Formula	Functional	Remark	Formation energy [eV/atom]
non-crystalline Se₀.₇₇Ge₀.₁₆Sb₀.₀₇	ML-r2SCAN+rVV10	a learned potential made the glass	-0.10
amorphous Ge98Sn2 oxide	ML-r2SCAN+rVV10	a learned potential made the glass	-1.70
amorphous Sn84Mg10In6 oxide	ML-r2SCAN+rVV10	a learned potential made the glass	-1.83
non-crystalline zinc indium gallium oxide (In/(Zn+In+Ga) = 0.24, Ga/(Zn+In+Ga) = 0.15)	ML-r2SCAN+rVV10	a learned potential made the glass	-1.68
non-crystalline ScLaOx (Sc:La = 61:39)	ML-r2SCAN+rVV10	a learned potential made the glass	-3.76
a-Fe₀.₈₆Y₀.₀₆B₀.₀₅Ga₀.₀₃	ML-r²SCAN	a learned potential made the glass	0.10
non-crystalline bismuth zirconium tantalum oxynitride (Bi₀.₅₈Zr₀.₂₁Ta₀.₂₁O₀.₉₀₇N₀.₆₀₅)	ML-r2SCAN+rVV10	a learned potential made the glass	-1.73
non-crystalline Co₀.₄₄N₀.₂₉C₀.₂₇ (3.429 g/cc)	ML-r2SCAN+rVV10	a learned potential made the glass	0.30
non-crystalline SnGeSiOx (Sn:Ge:Si = 65:22:13)	ML-r2SCAN+rVV10	a learned potential made the glass	-1.84
non-crystalline Hf₀.₅₆In₀.₄Mg₀.₀₄O₁.₇₆	ML-r2SCAN+rVV10	a learned potential made the glass	-2.98
non-crystalline Se₀.₆₅Hf₀.₂₃Te₀.₁₂	ML-r2SCAN+rVV10	a learned potential made the glass	-0.91
non-crystalline silicon aluminum calcium oxynitride (Si₀.₅₉Al₀.₂₄Ca₀.₁₇O₀.₀₉₄N₁.₀₇₈)	ML-r2SCAN+rVV10	a learned potential made the glass	-1.39
a-Fe₀.₄₇Ta₀.₂₇B₀.₂₆	ML-r²SCAN	a learned potential made the glass	-0.05
non-crystalline Nb₀.₅₆Si₀.₂₉La₀.₁₁Ti₀.₀₄O₂.₂₃	ML-r2SCAN+rVV10	a learned potential made the glass	-3.00
amorphous W58Ca22Ir13Mo7	ML-r²SCAN	a learned potential made the glass	0.36
non-crystalline Ge₀.₅₉S₀.₄₁	ML-r2SCAN+rVV10	a learned potential made the glass	-0.08
non-crystalline B₀.₄₄Ta₀.₃₅Si₀.₂₁O₁.₉₆	ML-r2SCAN+rVV10	a learned potential made the glass	-2.78
non-crystalline Zr₀.₉₂H₀.₀₄N₀.₀₄ (2.251 g/cc)	ML-r2SCAN+rVV10	a learned potential made the glass	-0.02
a-Pb₀.₆₈Ca₀.₃₂ (2.362 g/cc)	ML-r2SCAN+rVV10	a learned potential made the glass	-0.26
non-crystalline Ta₀.₇₉Al₀.₁₆Si₀.₀₅Ox	ML-r2SCAN+rVV10	a learned potential made the glass	-3.04
amorphous Si65C17Bi18 oxide	ML-r2SCAN+rVV10	a learned potential made the glass	-2.59
non-crystalline hafnium indium oxynitride (Hf₀.₅₉In₀.₄₁O₁.₂₄N₀.₃₇)	ML-r2SCAN+rVV10	a learned potential made the glass	-2.56
non-crystalline Se₀.₄S₀.₃₅Sb₀.₂₅	ML-r2SCAN+rVV10	a learned potential made the glass	-0.06
amorphous Al50P50	ML-r2SCAN+rVV10	a learned potential made the glass	-0.60
non-crystalline Si₀.₅₇Ca₀.₃₆Sr₀.₀₇O₁.₅₇	ML-r2SCAN+rVV10	a learned potential made the glass	-3.18
amorphous Ge20In17Se63	ML-r2SCAN+rVV10	a learned potential made the glass	-0.35
non-crystalline Hf₀.₅₁Zr₀.₂₆Y₀.₂₃O₁.₈₉	ML-r2SCAN+rVV10	a learned potential made the glass	-3.76
non-crystalline Ba₀.₆La₀.₄O₁.₂	ML-r2SCAN+rVV10	a learned potential made the glass	-3.16
amorphous Y71Ti20Bi9 oxide	ML-r2SCAN+rVV10	a learned potential made the glass	-3.57
non-crystalline Y₀.₅₂B₀.₂₅Si₀.₂₃	ML-r²SCAN	a learned potential made the glass	-0.39
non-crystalline P₀.₅₃Sn₀.₃₂La₀.₁₅O₂.₁₉	ML-r2SCAN+rVV10	a learned potential made the glass	-2.41
non-crystalline Ga₀.₅₄Ge₀.₄₆O₁.₇₃	ML-r2SCAN+rVV10	a learned potential made the glass	-1.84